Please note that all values here are machine-learned estimates of the indicated method's results, not actual calculations or measurements. Some random noise has been added.

The estimated HSE06 value of the neutral-pair binding energy for substitutional Te on the S site and one Cr atom adsorbed on the sheet in adjacent positions in the monolayer MoS2 lattice is 0.3 eV.
At the estimated HSE06 level, the interstitial-to-cluster binding energy for the Al2V cluster in Si (Fd-3m) with interstitial Pt attached (remark: all defects neutral) is 4.3 eV.
The estimated HSE06 data give the interstitial trapping energy (energy before capture minus energy after, neutral charge states throughout) for a vacancy whose nearest neighbours include one P in germanium with the Cl_i defect attached as 3.0 eV.
System: a substitutional P atom at the buried interface of Pd3Pb-covered SiGe(001) (remark: an idealized interface); functional: estimated r2SCAN; segregation energy (minimum dopant energy over interface sites minus its energy within the semiconductor): -1.00 eV.
The segregation energy (energy change on moving the dopant from inside the semiconductor to its most stable interface site) for the Nb3Ga2/Si(110) interface with Be at a site normally held by Si (remark: an idealized interface), according to estimated r2SCAN, is -1.58 eV.
In estimated r2SCAN, the relaxed separation energy per unit area associated with pseudobrookite-type Ta3N5(110) covered first with 11.6 H atoms per square nanometre and then with Pt(111) (remark: not checked against measurements) is 0.61 J/m2.
If estimated HSE06 is used for the nearest-neighbour configuration of an interstitial N atom and vanadium occupying one Si site in Si (Fd-3m), the resulting binding energy (cost of moving the two defects far apart, all species neutral) is about 2.5 eV.
The interface segregation energy (referenced to the dopant inside the semiconductor, negative if the best interface site attracts it) for the Co interstitial at the interface of Sn on Ge(001) (remark: an idealized interface), according to estimated r2SCAN, is -2.0 eV.
Using estimated r2SCAN, we find that the best-site segregation energy (interface minus semiconductor interior) for the Te-on-Si substitution placed at the V2B3-on-Si(001) interface (remark: an idealized interface) is -2.2 eV.
At the estimated HSE06 level, the pairwise binding energy for interstitial S next to interstitial O in wurtzite GaN (remark: all defects neutral) is 1.8 eV.
In the case of a layer of Nb(110) on a substrate of NbB(111) (CrB structure) with Ti at 4.0 atoms per nm² sandwiched between them (remark: this method has passed no lab check, and failed one on pairs that react), the work of separation (relaxed separated slabs minus the joined interface, per unit area, with the impurity on its preferred side) from estimated r2SCAN+rVV10 is 3.6 J/m².
[estimated HSE06] The pair dissociation energy (energy needed to split the neutral pair into isolated neutral defects) for the 1NN complex of the Hf interstitial with the Co-on-Si substitution in silicon is 2.4 eV.
Next is a substitutional B atom in the first coordination shell of one Nb atom in place of a host Ge atom in Ge (Fd-3m), where estimated HSE06 puts the pair binding strength (energy by which the neutral pair lies below its separate neutral constituents) at about 1.4 eV.
For a system consisting of an interstitial Au atom adjacent to an extra Na atom between lattice sites in Ga2O3 (C2/m), the estimated HSE06 binding energy (energy released when two neutral defects form a neutral pair) is about 1.89 eV.
Our estimated r2SCAN estimate of the dopant segregation energy (best interface site relative to the semiconductor interior, negative if the interface is preferred) for the Mo_i defect at the interface between LaSi and SiGe(001) (remark: an idealized interface) is -0.8 eV.
In this work, the relaxed adhesion energy (work per area to split the interface, minimized over which surface keeps the impurity) for the Ca(111)/aluminium diboride-type ScB2(10-11) stack with N impurities at 5.6e14 cm⁻² between the layers (remark: not checked against measurements) at the estimated r2SCAN level is about 2.7 J/m².
When a complex of one Sn atom in place of a host Zr atom and Li at an interstitial site at nearest-neighbour separation in ZrSiO4 (I41/amd) is treated with estimated HSE06, the binding energy (cost of moving the two defects far apart, all species neutral) is about 0.8 eV.
Note that the estimated HSE06 trapping energy (energy released when the neutral cluster binds one more neutral interstitial) for a vacant site bordered by two B in substitutional positions in germanium with an extra F atom between lattice sites attached is 2.9 eV.
